To the reader: each result here is what a machine-learned model estimates the named functional would give, not a calculation or measurement. Some random noise has been added.

The short answer is that the ML-HSE binding energy (positive if they attract) (between neutral defects) for W at an interstitial site neighboring a Hf-on-Si substitution in zincblende Si0.5Ge0.5 (ordered alloy structure) is about 0.6 eV.
This section concerns Ir(111)/Pd2Si(0001) with carbon at 6.5 atoms per nm² between film and substrate (remark: this method has passed no lab check, and failed one on pairs that react), whose separation energy per unit area (after relaxation, impurity kept on the side that minimizes the energy) in ML-r2SCAN+rVV10 is 2.7 J/m².
The ML-r2SCAN+rVV10 value of the work of separation for the Pt3Sn(111)-on-V-ended VB2(0001) interface carrying 11.0 atoms of titanium per square nanometre (remark: this method has passed no lab check, and failed one on pairs that react) is 5.39 J/m².
Here the interface segregation energy (referenced to the dopant inside the semiconductor, negative if the best interface site attracts it) for a single tungsten interstitial at the junction of PtGe2 (CaCl2 type) and Ge(100) (remark: an idealized interface) is given by ML-r²SCAN as about -3.3 eV.
The ML-r²SCAN data give the best-site segregation energy for a substitutional selenium atom at the boundary between SiGe(100) and a film of ZrGe2 (remark: an idealized interface) as -1.27 eV.
The ML-HSE value of the E_bind for neutral pair from neutral constituents (positive means attraction) for Ca on Ge's site next to interstitial Pt in alpha-quartz GeO2 (P3121) is 6.8 eV.
Next is Au(111) bonded to Ni2Si(210) with a sheet density of 9.7e14 zirconium atoms per cm² in between (remark: not checked against measurements), where ML-r²SCAN puts the relaxed work of adhesion at 3.48 J/m².
The predicted work of adhesion (energy per area to part the interface into relaxed surfaces, leaving the impurity where the energy is lower) for Cd(0001) bonded to Al-ended AlB2(0001) with hydrogen at an areal density of 3.7 nm^-2 in between (remark: this method has passed no lab check, and failed one on pairs that react), using ML-r2SCAN+rVV10, is 0.90 J/m².
[ML-HSE] The association energy (isolated defects minus complex) for neutral defects for the O–Pd complex (O_i–Pd_B) in BN (F-43m) is about 1.7 eV.
The pairing energy for neutral defects (isolated defects minus complex) for a Ni interstitial adjacent to a Pt interstitial in diamond-cubic germanium (Fd-3m), according to ML-HSE, is 0.9 eV.
[ML-HSE] The binding energy (positive if they attract) (between neutral defects) for the La–C complex (La(Si)–C(Si)) in zinc-blende Si0.5Ge0.5 (ordered alloy phase) is about 0.8 eV.
The ML-r²SCAN number for the segregation energy per atom (most stable interface position minus a position inside the semiconductor) of one bismuth atom in place of a host Ge atom at the interface that Ge(111) forms with Be (remark: an idealized interface) is about -0.3 eV.
Q: What is the ML-r²SCAN interface segregation energy for the Ca5Ge3/Si(100) heterointerface hosting a single zirconium interstitial (remark: an idealized interface)? A: -1.23 eV.
Note on the TiSi2/Ge(100) heterointerface hosting interstitial chromium (remark: an idealized interface): best-site segregation energy (interface minus semiconductor interior) with ML-r²SCAN is -3.4 eV.
What does ML-HSE give for the binding energy (positive if they attract) (between neutral defects) of a defect pair of a vanadium atom occupying a Ti lattice site and a W atom occupying a Ti lattice site in tetragonal strontium titanate? 2.4 eV.
With exchange and correlation described by ML-r²SCAN, the dopant segregation energy for an extra cobalt atom between lattice sites at the interface of Si(111) with an overlayer of YCu2 (remark: an idealized interface) is about -2.0 eV.
Property: relaxed work of separation; system: Pd(111) in contact with MoO2(100) across an interface containing 9.7 hydrogen atoms per square nanometre (remark: not checked against measurements); ML-r²SCAN value: about 1.1 J/m².
